Machine-learning estimates (not first-principles results).

| Formula | Method | Remark | Work of separation [J/m2] |
|---|---|---|---|
| tetragonal KAlF$_{4}$(102)/cubic SrTiO$_{3}$(100) stack | ML-r2SCAN+rVV10 | this method failed a lab check | 0.81 |
| orthorhombic SrSn(010)/cubic ZrRh$_{3}$(110) stack | ML-r2SCAN+rVV10 | this method failed a lab check | 2.50 |
| Fm-3m Au(100) on Pm-3m MgAu(100), fit 4 | ML-r2SCAN+rVV10 | this method failed a lab check | 2.61 |
| cubic LaMg$_{2}$(111)/cubic TiC(100) stack | ML-r2SCAN+rVV10 | this method failed a lab check | 2.17 |
| monoclinic As$_{2}$Te$_{3}$(001)/orthorhombic YSi(001) stack | ML-r2SCAN+rVV10 | this method failed a lab check | 1.41 |
| P4/nmm BiOCl(001) on P-6m2 WC(10-11), fit 2 | ML-r2SCAN+rVV10 | this method failed a lab check | 0.96 |
| β′-TaRu(111)/A15 Nb$_{3}$Te(100) stack | ML-r2SCAN+rVV10 | this method failed a lab check | 4.66 |
| cubic NbC(100)/cubic YB$_{6}$(111) stack | ML-r2SCAN+rVV10 | this method failed a lab check | 1.65 |
| Fm-3m Ac(111) on I4/mcm KInTe2(100) | ML-r2SCAN+rVV10 | this method failed a lab check | 1.31 |
| tetragonal NbP(001)/tetragonal CuGaS$_{2}$(110) stack | ML-r2SCAN+rVV10 | this method failed a lab check | 2.62 |
| cubic Si(110)/cubic Cs$_{2}$TeCl$_{6}$(110) stack | ML-r2SCAN+rVV10 | this method failed a lab check | 0.81 |
| I4/mmm SnF4(001) on Pm-3m SrTiO3(100), fit 3 | ML-r2SCAN+rVV10 | this method failed a lab check | 0.52 |
| I4/mmm SnF4(001) on F-43m SiC(111)B | ML-r2SCAN+rVV10 | this method failed a lab check | 1.78 |
| orthorhombic SnS(100)/cubic ZnS(110) stack, fit 2 | ML-r2SCAN+rVV10 | this method failed a lab check | 0.30 |
| α-SrTa$_{2}$O$_{6}$(001)/orthorhombic BaMgF$_{4}$(010) stack | ML-r2SCAN+rVV10 | this method failed a lab check | 0.81 |
| tetragonal Ti$_{5}$Te$_{4}$(110)/cubic FeSi(100) stack | ML-r2SCAN+rVV10 | this method failed a lab check | 1.80 |
| Fm-3m Pt(111) on R-3m RbTmS2(0001) | ML-r2SCAN+rVV10 | this method failed a lab check | 0.58 |
| cubic YP(100)/tetragonal CuAu(001) stack | ML-r2SCAN+rVV10 | this method failed a lab check | 2.22 |
| bcc Mo(110)/orthorhombic ScAlN$_{2}$(100) [wurtzite (11-20)] stack | ML-r2SCAN+rVV10 | this method failed a lab check | 2.75 |
| tetragonal ZnF$_{2}$(110)/monoclinic ScTaO$_{4}$(010) stack | ML-r2SCAN+rVV10 | this method failed a lab check | 0.98 |
| C15 MgCu₂(110) deposited on orthorhombic LaCrO₃(100) | ML-r2SCAN+rVV10 | this method failed a lab check | 1.86 |
| tetragonal LaOBr(001)/cubic GaSb(111)A stack | ML-r2SCAN+rVV10 | this method failed a lab check | 0.29 |
| R-3 Mo3Te4(10-11) on Fd-3m LiGa(100) | ML-r2SCAN+rVV10 | this method failed a lab check | 1.01 |
| trigonal Ag$_{2}$F(01$\bar{1}$1)/AgPaSe$_{2}$(110) [I$\bar{4}$2d] stack | ML-r2SCAN+rVV10 | this method failed a lab check | 1.35 |
| orthorhombic GeAsSe(001)/tetragonal BaS$_{3}$(101) stack | ML-r2SCAN+rVV10 | this method failed a lab check | 0.31 |
| P63/mmc BN(0001) on Fm-3m ScS(100) | ML-r2SCAN+rVV10 | this method failed a lab check | 0.43 |
| I4/mmm In(101) on Fddd TiSi2(111) | ML-r2SCAN+rVV10 | this method failed a lab check | 1.35 |
| orthorhombic Hf$_{3}$AlN(021)/tetragonal CuAlS$_{2}$(110) stack, fit 2 | ML-r2SCAN+rVV10 | this method failed a lab check | 2.20 |
| tetragonal Ba$_{2}$ZrO$_{4}$(110)/rhombohedral ZnSnF$_{6}$(01$\bar{1}$2) stack, fit 2 | ML-r2SCAN+rVV10 | this method failed a lab check | 1.15 |
| Im-3m Li(110) on Ibam Ba2ZnAs2(010) | ML-r2SCAN+rVV10 | this method failed a lab check | 0.64 |
| tetragonal MgF$_{2}$(100)/tetragonal ZrO$_{2}$(100) stack | ML-r2SCAN+rVV10 | this method failed a lab check | 0.90 |
| Pm-3m PdCu3(111) on Aea2 Si2CN4(100) | ML-r2SCAN+rVV10 | this method failed a lab check | 1.40 |